Surrogate-model predictions

estimated HSE06 predicts that the C-on-O substitution adjacent to a single Cu interstitial in polar orthorhombic HfO2 (remark: shallow levels aren't counted) has a E_C − ε(+7/+5) of 3.94 eV.
surrogate HSE06 gives Be in place of one Al atom paired with P in place of one Al atom in α-Al2O3 (R-3c) (remark: shallow levels aren't counted) a CBM-referenced depth of ε(+2/+1) of 7.72 eV.
ML-estimated HSE06 predicts that substitutional Be on the C site immediately neighbouring the As-on-C substitution in 4H-SiC has a Fermi-level-dependent binding energy at the conduction band's bottom of 0.95 eV.